Estimated by a model fitted to DFT

| crystal | space group | system | functional | binding energy (positive if they attract) (Fermi level at mid-gap) [eV] |
|---|---|---|---|---|
| theta-alumina | C2/m | V_Al–Be_Al center | surrogate HSE06 | -1.34 |